Values estimated by a neural network:

Q: What does ML-r2SCAN+rVV10 give for amorphous Al42Ta33Mg25 oxynitride with 20% N (remark: a learned potential made the glass)?
A: The mass density is 5.6 g/cc.

Task: estimate the ML-r2SCAN+rVV10 result for amorphous Te0.74Si0.2Ti0.06O2 (remark: a learned potential made the glass).
Answer: mass density 4.9 g/cc

Q: What does ML-r2SCAN+rVV10 give for amorphous Zn0.64In0.2Ga0.16Ox (remark: a learned potential made the glass)?
A: The mass density is 5.8 g/cc.

Task: estimate the ML-r2SCAN+rVV10 result for amorphous Nb0.28Se0.72 (remark: a learned potential made the glass).
Answer: mass density 4.7 g/cc

Q: What does ML-r2SCAN+rVV10 give for amorphous Zn0.51In0.25Ge0.13Sn0.11O1.36 (remark: a learned potential made the glass)?
A: The mass density is 6.0 g/cc.

Task: estimate the ML-r2SCAN+rVV10 result for amorphous silicon magnesium oxynitride (Mg/(Si+Mg) = 0.09, N/(N+O) = 0.62) (remark: a learned potential made the glass).
Answer: mass density 2.8 g/cc

Task: estimate the ML-r2SCAN+rVV10 result for amorphous Al0.78Nb0.15Y0.07O1.65 (remark: a learned potential made the glass).
Answer: mass density 3.7 g/cc

Task: estimate the ML-r2SCAN+rVV10 result for amorphous Hf62Fe19Ti19 oxide (remark: a learned potential made the glass).
Answer: mass density 7.9 g/cc

Q: What does ML-r2SCAN+rVV10 give for amorphous Ta51Ti23Ge15La11 oxide (remark: a learned potential made the glass)?
A: The mass density is 6.3 g/cc.

Task: estimate the ML-r2SCAN+rVV10 result for amorphous silicon barium zirconium oxynitride (Ba/(Si+Ba+Zr) = 0.16, Zr/(Si+Ba+Zr) = 0.05, N/(N+O) = 0.06) (remark: a learned potential made the glass).
Answer: mass density 3.1 g/cc

Task: estimate the ML-r²SCAN result for amorphous Fe0.51Ga0.17Zr0.07B0.25 (remark: a learned potential made the glass).
Answer: mass density 7.1 g/cc

Task: estimate the ML-r2SCAN+rVV10 result for amorphous Zn63Ga23Sn14 oxide (remark: a learned potential made the glass).
Answer: mass density 5.7 g/cc

Q: What does ML-r2SCAN+rVV10 give for amorphous Si58Ca35Al7 oxide (remark: a learned potential made the glass)?
A: The mass density is 2.7 g/cc.

Q: What does ML-r2SCAN+rVV10 give for amorphous Si66Ca29B5 oxynitride with 45% N (remark: a learned potential made the glass)?
A: The mass density is 2.8 g/cc.

Task: estimate the ML-r2SCAN+rVV10 result for amorphous Ge0.42Te0.5S0.08 (remark: a learned potential made the glass).
Answer: mass density 5.2 g/cc

Task: estimate the ML-r2SCAN+rVV10 result for amorphous Al37Lu37Sc14Mo12 oxide (remark: a learned potential made the glass).
Answer: mass density 6.1 g/cc